Properties predicted by machine learning for known or invented materials

When AlInAs2(100) [zincblende (110)] with a PbTe(100) overlayer is calculated with ML-r2SCAN+rVV10 with HSE06 band edges, the valence band lineup (film measured from the substrate) is 0.0 eV.

We ran ML-r2SCAN+rVV10 with HSE06 band edges on F-43m ZnSe(110) on Fm-3m PbSe(111) and found that its valence band lineup (film measured from the substrate) is -1.8 eV.

We ran ML-r2SCAN+rVV10 with HSE06 band edges on SiSe2(010) with an Y2MoO6(010) overlayer and found that its valence band lineup (film measured from the substrate) is -1.2 eV.

We ran ML-r2SCAN+rVV10 with HSE06 band edges on La2Zr2O7(110) with a hexagonal GaN(11-20) overlayer and found that its valence band lineup (film measured from the substrate) is 1.2 eV.

We ran ML-r2SCAN+rVV10 with HSE06 band edges on Ge2Sb2Te5(0001) with a MgI2(01-11) overlayer and found that its valence band lineup (film measured from the substrate) is -1.8 eV.

We ran ML-r2SCAN+rVV10 with HSE06 band edges on MgI2(0001) with a BaF2(111) overlayer and found that its valence band lineup (film measured from the substrate) is -2.2 eV.

We ran ML-r2SCAN+rVV10 with HSE06 band edges on Ba2CaWO6(001) with a GaP(100) overlayer, coincidence cell 3 and found that its valence band lineup (film measured from the substrate) is 2.7 eV.

We ran ML-r2SCAN+rVV10 with HSE06 band edges on CaPtF6(11-20) with a cubic ZnS(100) overlayer and found that its valence band lineup (film measured from the substrate) is 2.8 eV.

We ran ML-r2SCAN+rVV10 with HSE06 band edges on F-43m AlAs(110) on Pnnm FeP2(001), fit 2 and found that its valence band lineup (film measured from the substrate) is -0.1 eV.

When As2Se3(010) with a t-ZrO2(100) overlayer is calculated with ML-r2SCAN+rVV10 with HSE06 band edges, the valence band lineup (film measured from the substrate) is -1.7 eV.

We ran ML-r2SCAN+rVV10 with HSE06 band edges on YInO3(10-10) with a Mg2NF(001) overlayer and found that its valence band lineup (film measured from the substrate) is 1.6 eV.

We ran ML-r2SCAN+rVV10 with HSE06 band edges on GaAs(100) with a ZnGeN2(100) overlayer, coincidence cell 2 and found that its valence band lineup (film measured from the substrate) is -1.3 eV.

We ran ML-r2SCAN+rVV10 with HSE06 band edges on CdZnTe2(100) [zincblende (110)] with a SnF4(001) overlayer and found that its valence band lineup (film measured from the substrate) is -5.7 eV.

When ZnSnSb2(110) with a B6P(01-12) overlayer is calculated with ML-r2SCAN+rVV10 with HSE06 band edges, the valence band lineup (film measured from the substrate) is -1.7 eV.

We ran ML-r2SCAN+rVV10 with HSE06 band edges on Si2N2O(110) with a GaP(100) overlayer and found that its valence band lineup (film measured from the substrate) is 1.8 eV.

We ran ML-r2SCAN+rVV10 with HSE06 band edges on Sr2SnS4(010) with a cubic CdS(110) overlayer, coincidence cell 2 and found that its valence band lineup (film measured from the substrate) is 0.2 eV.

When GaAs(111)A with a V2O5(001) overlayer, coincidence cell 2 is calculated with ML-r2SCAN+rVV10 with HSE06 band edges, the valence band lineup (film measured from the substrate) is -2.3 eV.

When Pnma YScO3(100) on P63mc ZnO(11-20) is calculated with ML-r2SCAN+rVV10 with HSE06 band edges, the valence band lineup (film measured from the substrate) is -0.5 eV.

When LiI(100) with a BaTe(100) overlayer is calculated with ML-r2SCAN+rVV10 with HSE06 band edges, the valence band lineup (film measured from the substrate) is 1.3 eV.

When cubic GaN(100) with a LaBr3(11-20) overlayer, coincidence cell 2 is calculated with ML-r2SCAN+rVV10 with HSE06 band edges, the valence band lineup (film measured from the substrate) is -0.3 eV.

We ran ML-r2SCAN+rVV10 with HSE06 band edges on Fm-3m SrF2(110) on Ia-3 Lu2O3(110) and found that its valence band lineup (film measured from the substrate) is -3.3 eV.

We ran ML-r2SCAN+rVV10 with HSE06 band edges on P21/c LaVO4(011) on Fm-3m KCl(100) and found that its valence band lineup (film measured from the substrate) is -0.4 eV.

We ran ML-r2SCAN+rVV10 with HSE06 band edges on hexagonal CuAlO2(11-20) with a GdAlO3(100) overlayer (remark: 4f levels left out) and found that its valence band lineup (film measured from the substrate) is -2.3 eV.

We ran ML-r2SCAN+rVV10 with HSE06 band edges on RbPrSe2(0001) with an orthorhombic SrZrO3(010) overlayer (remark: 4f levels left out) and found that its valence band lineup (film measured from the substrate) is -3.3 eV.